A fitted model's guesses for real and hypothetical materials (not simulated directly):

MgSc₂ in I4/mmm, no. 139 by ML-r2SCAN -> estimated VBM–CBM gap 0.00 eV